Surrogate-model predictions for known or invented materials.

ML-r2SCAN+rVV10 gives non-crystalline 37.8Al2O3·29.6MgO·22.2SrO·10.4Y2O3 (remark: a learned potential made the glass) a formation energy of -3.3 eV/atom.
ML-r2SCAN+rVV10 predicts that non-crystalline Ge21Se75S4 (remark: a learned potential made the glass) has a formation energy of -0.1 eV/atom.
ML-r2SCAN+rVV10 gives amorphous N53B29Bi18 oxide (remark: a learned potential made the glass) a formation energy of -1.6 eV/atom.
ML-r2SCAN+rVV10 gives non-crystalline Si63N14H23 (at.%, ρ = 1.867 g/cm³) (remark: a learned potential made the glass) a formation energy of 0.0 eV/atom.
ML-r2SCAN+rVV10 predicts that amorphous Sb11In8Se81 (remark: a learned potential made the glass) has a formation energy of -0.1 eV/atom.
ML-r2SCAN+rVV10 predicts that non-crystalline 40B2O3·51.9SiO2·8.1P2O5 (remark: a learned potential made the glass) has a formation energy of -2.7 eV/atom.
ML-r2SCAN+rVV10 predicts that non-crystalline 44.6TeO2·31.5ZrO2·8.7Bi2O3·15.2PbO (remark: a learned potential made the glass) has a formation energy of -2.0 eV/atom.
ML-r2SCAN+rVV10 gives non-crystalline Al0.63Hf0.37O0.707N0.652 (remark: a learned potential made the glass) a formation energy of -2.4 eV/atom.
ML-r2SCAN+rVV10 gives non-crystalline Ge14Te20Se38S28 (remark: a learned potential made the glass) a formation energy of -0.1 eV/atom.
ML-r2SCAN+rVV10 predicts that non-crystalline (SiO2)0.57(ZrO2)0.43 (remark: a learned potential made the glass) has a formation energy of -3.2 eV/atom.
ML-r2SCAN+rVV10 predicts that amorphous Te59In24Si17 oxide (remark: a learned potential made the glass) has a formation energy of -1.6 eV/atom.
ML-r2SCAN predicts that a-Fe46Co33B21 (remark: a learned potential made the glass) has a formation energy of 0.0 eV/atom.
ML-r2SCAN+rVV10 predicts that amorphous Sb32As29S39 (remark: a learned potential made the glass) has a formation energy of -0.1 eV/atom.
ML-r2SCAN+rVV10 gives amorphous Sn41In29Ga24Al6 oxide (remark: a learned potential made the glass) a formation energy of -1.9 eV/atom.
ML-r2SCAN+rVV10 predicts that amorphous Cu95Si5 oxide (remark: a learned potential made the glass) has a formation energy of -1.2 eV/atom.
ML-r2SCAN+rVV10 gives non-crystalline Fe81N11H8 (ρ = 2.346 g/cm³) (remark: a learned potential made the glass) a formation energy of 0.2 eV/atom.
ML-r2SCAN+rVV10 predicts that non-crystalline 60SnO2·33ZnO·7GeO2 (remark: a learned potential made the glass) has a formation energy of -1.7 eV/atom.
ML-r2SCAN+rVV10 predicts that amorphous Zn32In28Ga27Ge13 oxide (remark: a learned potential made the glass) has a formation energy of -1.8 eV/atom.
ML-r2SCAN+rVV10 gives non-crystalline 64.8ZnO·13.6In2O3·13.6HfO2·8SnO2 (remark: a learned potential made the glass) a formation energy of -2.0 eV/atom.
ML-r2SCAN gives a-Ni38Co37P25 (remark: a learned potential made the glass) a formation energy of -0.2 eV/atom.
ML-r2SCAN+rVV10 gives non-crystalline 51MgO·49TiO2 (remark: a learned potential made the glass) a formation energy of -3.2 eV/atom.
ML-r2SCAN+rVV10 predicts that non-crystalline 58.1ZnO·16.3Al2O3·25.6ZrO2 (remark: a learned potential made the glass) has a formation energy of -2.6 eV/atom.
ML-r2SCAN+rVV10 gives non-crystalline (ZrO2)0.53(TeO2)0.47 (remark: a learned potential made the glass) a formation energy of -2.4 eV/atom.
ML-r2SCAN+rVV10 gives non-crystalline 37Bi2O3·42.5TiO2·20.5Y2O3 (remark: a learned potential made the glass) a formation energy of -2.6 eV/atom.
ML-r2SCAN+rVV10 gives non-crystalline Bi27Si26Te23Se24 (remark: a learned potential made the glass) a formation energy of -0.1 eV/atom.
ML-r2SCAN+rVV10 gives non-crystalline 38.7Al2O3·59.2ZrO2·2.1P2O5 (remark: a learned potential made the glass) a formation energy of -3.4 eV/atom.
ML-r2SCAN+rVV10 gives amorphous Pd53Pb47 oxide (remark: a learned potential made the glass) a formation energy of -1.0 eV/atom.
ML-r2SCAN+rVV10 gives non-crystalline Al0.87Sr0.06Si0.07O0.602N0.602 (remark: a learned potential made the glass) a formation energy of -2.2 eV/atom.
ML-r2SCAN+rVV10 predicts that amorphous B93Si7 oxide (remark: a learned potential made the glass) has a formation energy of -2.6 eV/atom.
ML-r2SCAN+rVV10 gives non-crystalline As14P86 (remark: a learned potential made the glass) a formation energy of 0.1 eV/atom.
ML-r2SCAN+rVV10 gives non-crystalline Si0.86W0.14O1.556N0.389 (remark: a learned potential made the glass) a formation energy of -2.4 eV/atom.
ML-r2SCAN+rVV10 predicts that amorphous Ti64Si20Ta16 oxide (remark: a learned potential made the glass) has a formation energy of -3.2 eV/atom.